Estimated by a model fitted to DFT

compound & symmetry & case & method & binding energy Eb (positive if bound) for S_N¹⁺ + Va_Ga²⁻ ⇌ (S_N–Va_Ga)¹⁻ [eV] \\
\hline
wurtzite GaN & P63mc & S on N's site next to a vacancy of Ga & surrogate HSE06 hybrid DFT & 2.58 \\